Estimated by a model fitted to DFT

Q: What does ML-HSE06 hybrid DFT give for Be on Si's site next to vanadium (V, which isn't a vacancy) on Si's site in 4H-SiC in P63mc?
A: The E_bind ((Be_Si-vanadium_Si) (q = -3) from Be_Si (q = -2) + vanadium_Si (q = -1), > 0 is attractive) is -0.84 eV.

Task: estimate the estimated HSE06 hybrid DFT result for Ti on Sn's site next to interstitial H in rutile SnO2 in P42/mnm.
Answer: E_bind (neutral defects, > 0 is attractive) 0.23 eV

Q: What does ML-predicted HSE06 hybrid DFT give for the hydrogen interstitial paired with an yttrium substitutional on germanium in rutile germanium dioxide?
A: The E_bind (Fermi energy at mid-gap, > 0 is attractive) is 0.76 eV.

Task: estimate the ML-predicted HSE06 hybrid DFT result for a nitrogen substitutional on oxygen paired with an iron substitutional on hafnium in ferroelectric orthorhombic hafnium oxide.
Answer: E_bind ((Fe_Hf-N_O) (q = +4) from Fe_Hf (q = 0) + N_O (q = +4), > 0 is attractive) 1.77 eV

Q: What does ML-estimated HSE06 hybrid DFT give for a substitutional palladium atom paired with a substitutional aluminum atom in germanium (Ge)?
A: The E_bind ((Al_Ge-Pd_Ge) (q = -1) from Al_Ge (q = -1) + Pd_Ge (q = 0), > 0 is attractive) is 0.4 eV.

Task: estimate the ML-predicted HSE06 hybrid DFT result for Be on Mg's site next to Ga on Mg's site in MgO in Fm-3m.
Answer: E_bind ((Be_Mg-Ga_Mg) (q = -1) from Be_Mg (q = 0) + Ga_Mg (q = -1), > 0 is attractive) 0.85 eV

Q: What does ML-predicted HSE06 hybrid DFT give for the oxygen self-interstitial paired with a scandium substitutional on silicon in quartz (silica) in No. 154?
A: The E_bind ((Sc_Si-O_i) (q = -1) from Sc_Si (q = -1) + O_i (q = 0), > 0 is attractive) is 0.52 eV.

Q: What does estimated HSE06 hybrid DFT give for Ag on Ga's site next to Zn on Ga's site in beta-Ga2O3 in C2/m?
A: The E_bind ((Ag_Ga-Zn_Ga) (q = +2) from Ag_Ga (q = +1) + Zn_Ga (q = +1), > 0 is attractive) is 0.16 eV.

Q: What does estimated HSE06 hybrid DFT give for Nb on Zn's site next to interstitial Co in zinc-blende ZnS in F-43m?
A: The E_bind ((Nb_Zn-Co_i) (q = +3) from Nb_Zn (q = +1) + Co_i (q = +2), > 0 is attractive) is -0.8 eV.

Task: estimate the ML-HSE06 hybrid DFT result for the hydrogen interstitial paired with a titanium substitutional on zinc in zinc oxide (ZnO).
Answer: E_bind ((Ti_Zn-H_i) (q = +2) from Ti_Zn (q = +1) + H_i (q = +1), > 0 is attractive) -0.58 eV

Q: What does estimated HSE06 hybrid DFT give for the lithium interstitial paired with a carbon substitutional on tungsten in tungstenite (tungsten disulfide) in No. 194?
A: The E_bind ((C_W-Li_i) (q = -1) from C_W (q = -2) + Li_i (q = +1), > 0 is attractive) is 1.62 eV.

Q: What does ML-estimated HSE06 hybrid DFT give for P on C's site next to interstitial vanadium (V, which isn't a vacancy) in C in Fd-3m?
A: The E_bind ((P_C-vanadium_i) (q = -1) from P_C (q = 0) + vanadium_i (q = -1), > 0 is attractive) is 2.62 eV.

Q: What does surrogate HSE06 hybrid DFT give for the chromium interstitial paired with a substitutional oxygen atom in silicon (Si)?
A: The E_bind ((O_Si-Cr_i) (q = +1) from O_Si (q = 0) + Cr_i (q = +1), > 0 is attractive) is 1.35 eV.

Task: estimate the surrogate HSE06 hybrid DFT result for an yttrium substitutional on silicon paired with an aluminum substitutional on silicon in zircon-type hafnium silicate.
Answer: E_bind (neutral defects, > 0 is attractive) 0.62 eV

Q: What does ML-predicted HSE06 hybrid DFT give for the chromium interstitial paired with a strontium substitutional on beryllium in alpha-beryllium oxide?
A: The E_bind ((Sr_Be-Cr_i) (q = -1) from Sr_Be (q = 0) + Cr_i (q = -1), > 0 is attractive) is 1.02 eV.

Task: estimate the surrogate HSE06 hybrid DFT result for the beryllium interstitial paired with a tellurium substitutional on oxygen in corundum (alumina).
Answer: E_bind ((Te_O-Be_i) (q = +4) from Te_O (q = +2) + Be_i (q = +2), > 0 is attractive) -0.83 eV